Rough figures, taken from calculations and perturbed at random

* zinc-blende GaAs [F-43m], B substitutional on Ga adjacent to an As vacancy: approximate HSE06 (remark: the host may rearrange around B_Ga–v_As(-1); B_Ga–v_As can rearrange into a lower defect) (+1/-1) transition level above the valence band 0.87 eV
* m-HfO2, Al substitutional on Hf adjacent to a Zr substitutional on Hf: approximate HSE06 binding energy (energy cost of separating the pair) for Al_Hf′ + Zr_Hf^{×} → (Al_Hf–Zr_Hf)′ 0.22 eV
* ZnTe [F-43m], Al on Zn's site next to Cl on Te's site: approximate HSE06 (remark: the host may rearrange around Al_Zn–Cl_Te(0); Al_Zn–Cl_Te(-2) can rearrange into a lower defect; the host may rearrange around Al_Zn–Cl_Te(-2); Al_Zn–Cl_Te can rearrange into a lower defect) (0/-2) transition level below the conduction band 0.26 eV
* Si-I, substitutional Bi atom adjacent to a substitutional Bi atom: approximate HSE06 (+1/0) donor level above the valence band 1.05 eV
* monoclinic Ga2O3, Hf substitutional on Ga adjacent to a N substitutional on O: approximate HSE06 (+3/+2) triple donor level above the valence band 0.25 eV
* rhombohedral TaLiO3, Ar_i migration, charge state 0: approximate r2SCAN migration barrier for 3D percolation 2.37 eV
* zinc-blende AlAs, Be substitutional on Al adjacent to a Te substitutional on As: approximate HSE06 binding energy (energy cost of separating the pair) for neutral pair from neutral constituents 2.23 eV
* ZnGaInO4 [P2/m], Si substitutional on Ga adjacent to interstitial O, long-range-ordered alloy: approximate HSE06 binding energy (energy cost of separating the pair) for Fermi energy at the conduction band edge 1.67 eV
* ZnO [P63mc], P migration by the interstitial mechanism, wurtzite, charge +5: approximate r2SCAN (remark: r2SCAN's barrier changed by +0.45 eV from the smaller supercell to the larger, so it may not be converged in the cell's size; In r2SCAN another form that isn't compact lies up to 0.2 eV below the one that the barrier counts from) migration barrier for 3D percolation 2.79 eV
* ZrSiO4 [I41/amd], Al substitutional on Si adjacent to a La substitutional on Zr: approximate HSE06 binding energy (energy cost of separating the pair) for Al_Si′ + La_Zr′ → (Al_Si–La_Zr)′′ -0.57 eV
* diamond-cubic Ge, Zn_i migration, charge state +2: approximate r2SCAN migration barrier for 3D percolation 0.24 eV
* alpha-Al2O3, Mg substitutional on Al adjacent to an Al vacancy: approximate HSE06 (remark: Mg_Al–v_Al can rearrange into a lower defect; v_Al can rearrange into a lower defect) binding energy (energy cost of separating the pair) for Mg_Al′ + V_Al^{×} → (Mg_Al–V_Al)′ 0.26 eV
* 4H-SiC, Be substitutional on Si adjacent to a Be substitutional on Si: approximate HSE06 (remark: Be_Si–Be_Si(-4) may not be converged; Be_Si–Be_Si can rearrange into a lower defect) (-3/-4) transition level below the conduction band 0.84 eV
* cubic Sc2O3, Mg substitutional on Sc adjacent to a Si substitutional on Sc: approximate HSE06 (0/-2) transition level above the valence band 5.22 eV
* alpha-GaN, Fe substitutional on Ga adjacent to a Ga vacancy: approximate HSE06 binding energy (energy cost of separating the pair) for Fe_Ga^{×} + V_Ga^{×} → (Fe_Ga–V_Ga)^{×} -0.05 eV
* monoclinic ZrO2 [P21/c], Ca on Zr's site next to Ta on Zr's site: approximate HSE06 binding energy (energy cost of separating the pair) for Fermi energy at the conduction band edge 0.22 eV
* hexagonal La2O3 [P-3m1], Hf substitutional on La adjacent to an O vacancy: approximate HSE06 (+3/+2) triple donor level below the conduction band 1.13 eV
* 2H-AlN, Ca substitutional on Al adjacent to a Hf substitutional on Al: approximate HSE06 binding energy (energy cost of separating the pair) for neutral pair from neutral constituents 4.39 eV
* cubic diamond (C), substitutional P atom adjacent to a substitutional Si atom: approximate HSE06 binding energy (energy cost of separating the pair) for Fermi energy at mid-gap -2 eV
* HfZrO4 [Pc], Al migration by the interstitial mechanism, ordered ferroelectric, charge +3: approximate HSE06 Em along [1 0 0] 2.15 eV
* rhombohedral AlLaO3, F_i migration, charge state -1: approximate r2SCAN migration barrier for 3D percolation 0.78 eV
* zinc-blende ZnSe [F-43m], In substitutional on Zn adjacent to a Zn vacancy: approximate HSE06 (remark: the host may rearrange around In_Zn–v_Zn(+1)) binding energy (energy cost of separating the pair) for In_Zn^{•} + V_Zn^{×} → (In_Zn–V_Zn)^{•} -0.22 eV
* hexagonal BN, H_i migration, charge state -1: approximate r2SCAN barrier to migration along the (0 0 1) plane 0.13 eV
* ordered zinc-blende Si0.5Ge0.5, Br_i migration, charge state +1: approximate r2SCAN (remark: At the highest saddle the closed shell isn't the lowest electronic state) migration barrier for 3D percolation 1.94 eV